Im-3m Mo(100) on P21/c ZrO2(11-1) | ML-r2SCAN+rVV10 with HSE06 band edges (remark: this method failed a lab check) | electron barrier 1.21 eV
Fm-3m YSb(100) on top of P4$_2$/mnm MgSb$_2$O$_6$(001), coincidence cell 2 | ML-r2SCAN+rVV10 with HSE06 band edges (remark: this method failed a lab check) | electron barrier 0.43 eV
P63/mmc PtSb(10-10) on I4/mmm Sr4P2O(001) | ML-r2SCAN+rVV10 with HSE06 band edges (remark: this method failed a lab check) | electron barrier 0.91 eV
Fddd TiGe$_2$(111) on top of Cmce BaB$_2$Se$_6$(001) | ML-r2SCAN+rVV10 with HSE06 band edges (remark: this method failed a lab check) | electron barrier 1.25 eV